# Estimates from a network trained on simulations (not simulated directly)

Formula	Symmetry	Theory	Remark	Result
amorphous Ti68Si32 oxynitride with 39% N	-	ML-DFT (r2SCAN)	a learned potential made the glass	predicted bandgap with tail states 1.9 eV
RuBe3AlB (ruthenium beryllium aluminum boride)	No. 160	ML-r²SCAN+rVV10	-	effective mass of electrons 0.5 m_e
β-(AlxGa1−x)2O3 (x = 0.75)/β-Al0.25In0.25Ga1.5O3 heterostructure (substrate: β-Al0.75In0.25GaO3(010))	-	an ML model of a dielectric-dependent hybrid + SOC	this method failed a lab check	VBO (β-Al1.5Ga0.5O3 − β-Al0.25In0.25Ga1.5O3) -0.2 eV
monolayer MoS2 on Sb(01-12)	-	ML-r²SCAN+rVV10 with HSE06 band edges	this method failed a lab check	electron Schottky barrier 0.3 eV
a-SnSiWOx (Sn:Si:W = 66:21:13)	-	ML-r²SCAN+rVV10	a learned potential made the glass	formation energy per atom (E_form) -2.0 eV/atom
InP(110) covered by Mo2N(001)	-	ML-r²SCAN+rVV10 with HSE06 band edges	this method failed a lab check	electron Schottky barrier 0.5 eV
amorphous Si57Al43 oxide	-	ML-DFT (r2SCAN)	a learned potential made the glass	formation energy per atom (ΔE_f) -3.0 eV/atom
YPtNbO6 (yttrium platinum niobium oxide)	No. 163	ML-DFT (r2SCAN)	-	effective hole mass 3.2 m_e